R-3m Ge4As2Te7(0001) on Fm-3m CsF(100) by ML-r²SCAN+rVV10 with HSE06 band edges => E_v(Ge₄As₂Te₇) - E_v(CsF) 2.71 eV
Fm-3m Cs2PtCl6(110) on I4/mmm Ba2SnO4(001) by ML-r²SCAN+rVV10 with HSE06 band edges => E_v(Cs₂PtCl₆) - E_v(Ba₂SnO₄) -1.83 eV
InN(112̄0)/rhombohedral LaAlO₃(101̄1), lattice match 4 by ML-r²SCAN+rVV10 with HSE06 band edges => E_v(InN) - E_v(LaAlO₃) 1.87 eV
cubic PbTiO₃(110)/Cu₃NbSe₄(110) by ML-r²SCAN+rVV10 with HSE06 band edges => E_v(PbTiO₃) - E_v(Cu₃NbSe₄) -1.31 eV